Q: What does ML-r²SCAN with HSE06 band edges give for Br vacancy in CaBiO2Br in Cmcm (remark: further charges may be stable)?
A: The transition level above valence band (+1/0) is 3.25 eV.

Q: What does ML-r²SCAN+rVV10 with HSE06 band edges give for In$_\text{Cu}$ in ZnCu$_{2}$GeTe$_{2}$Se$_{2}$ in No. 5 (remark: further charges may be stable)?
A: The transition level above valence band (+1/0) is 0.64 eV.

Q: What does ML-r²SCAN+rVV10 with HSE06 band edges give for V$_\text{S}$ in PS$_{3}$ in No. 2 (remark: further charges may be stable)?
A: The transition level above valence band (+1/0) is 0.05 eV.

Task: estimate the ML-HSE06 hybrid DFT result for In$_\text{Cd}$ in Zn$_{4}$CdTe$_{4}$S in No. 44 (remark: further charges may be stable).
Answer: transition level above valence band (+1/0) 1.76 eV

Q: What does ML-HSE06 hybrid DFT give for Cl$_\text{O}$ in K$_{6}$Si$_{2}$O$_{7}$ in No. 14 (remark: further charges may be stable)?
A: The transition level above valence band (+1/0) is 4.21 eV.

Task: estimate the ML-HSE06 hybrid DFT result for Cr$_\text{Ba}$ in Al$_{2}$CaBa$_{2}$As$_{4}$ in No. 12 (remark: further charges may be stable).
Answer: transition level above valence band (+1/0) 0.05 eV

Task: estimate the ML-r²SCAN with HSE06 band edges result for La on Sr's site in Sr6ScAl(BO3)6 in R-3 (remark: further charges may be stable).
Answer: transition level above valence band (+1/0) 5.83 eV

Task: estimate the ML-r²SCAN with HSE06 band edges result for F$_\text{O}$ in BaMg$_{3}$C$_{4}$O$_{12}$ in No. 155 (remark: further charges may be stable).
Answer: transition level above valence band (+1/0) 3.64 eV